Predictions of a model fitted to DFT for possibly hypothetical materials.

Cu-Mg-Ag-Au compound CuMg₂AgAu [Cm] by ML-r2SCAN meta-GGA → formation energy -0.26 eV per atom
Si(001)/ScZn interface, with Ga segregated at the interface by ML-r2SCAN with HSE06 band edges (remark: this method failed a lab check) → electron barrier 0.18 eV
NiBe₃O₄ (nickel beryllium oxide) [Pmn2₁], O interstitial (Oᵢ) by ML-r2SCAN with HSE06 band edges (remark: further charges may be stable) → transition level above valence band (+1/0) 0.69 eV
CaCu2F6 [P-1], (011) surface, from the bulk band edges by ML-HSE06 hybrid DFT → ionization potential 9.04 eV